- Ce(001) on Ta2O5(110) (B-type pentoxide structure): ML-r2SCAN+rVV10 with HSE06 band edges electron barrier 0.62 eV
- CuPd(110)/Nb2O5(100): ML-r2SCAN+rVV10 with HSE06 band edges electron barrier 0.46 eV
- TiN(001)/NaTaO3(001): ML-r2SCAN+rVV10 with HSE06 band edges electron barrier -0.03 eV
- In(101)/MgF2(101): ML-r2SCAN+rVV10 with HSE06 band edges electron barrier 2.68 eV
- TiN(001) on HfO2(−111) (baddeleyite structure): ML-r2SCAN+rVV10 with HSE06 band edges electron barrier 1.28 eV
- Re(0001) on ZrSiO4(100) (zircon structure): ML-r2SCAN+rVV10 with HSE06 band edges electron barrier 2.12 eV
- CuZn(110)/MgTiO3(10−14): ML-r2SCAN+rVV10 with HSE06 band edges electron barrier 1.14 eV
- Al3Sc(111)/SnO2-ended BaSnO3(001): ML-r2SCAN+rVV10 with HSE06 band edges electron barrier -0.57 eV
- Nb(110)/Nb2O5(111): ML-r2SCAN+rVV10 with HSE06 band edges electron barrier 0.29 eV
- V(110)/InTaO4(−111): ML-r2SCAN+rVV10 with HSE06 band edges electron barrier 1.29 eV
- Mg(0001) on Y2Si2O7(111) (thortveitite structure): ML-r2SCAN+rVV10 with HSE06 band edges electron barrier 1.54 eV
- Ag(111)/CaTiO3(100): ML-r2SCAN+rVV10 with HSE06 band edges electron barrier 0.29 eV
- Ag(001) on BaO-ended BaZrO3(001) (cubic perovskite structure): ML-r2SCAN+rVV10 with HSE06 band edges electron barrier 2.17 eV
- Pt3Sn(111) on Li2CO3(001) (zabuyelite structure): ML-r2SCAN+rVV10 with HSE06 band edges electron barrier 4.47 eV
- Sr(111)/KBr(110): ML-r2SCAN+rVV10 with HSE06 band edges electron barrier 0.75 eV
- CuAu(101)/Al-ended LiAlO2(101): ML-r2SCAN+rVV10 with HSE06 band edges electron barrier 3.50 eV
- Na(110) on Ca-ended CaSnO3(010) (orthorhombic perovskite structure): ML-r2SCAN+rVV10 with HSE06 band edges electron barrier 0.20 eV
- NiAl(110)/anatase-structured TiO2(001): ML-r2SCAN+rVV10 with HSE06 band edges electron barrier 0.11 eV
- CuZn(110)/MgCO3(10−14): ML-r2SCAN+rVV10 with HSE06 band edges electron barrier 2.85 eV
- Ni(111)/LiGaO2(010): ML-r2SCAN+rVV10 with HSE06 band edges electron barrier 1.68 eV
- Cu(111)/SrF2(110): ML-r2SCAN+rVV10 with HSE06 band edges electron barrier 4.25 eV
- Sb(0001)/Hf-ended SrHfO3(101): ML-r2SCAN+rVV10 with HSE06 band edges electron barrier 3.44 eV
- Hf(0001)/LaAlO3(11−20): ML-r2SCAN+rVV10 with HSE06 band edges electron barrier 0.96 eV
- Cr(110)/4H-structured SiC(10−10): ML-r2SCAN+rVV10 with HSE06 band edges electron barrier 1.51 eV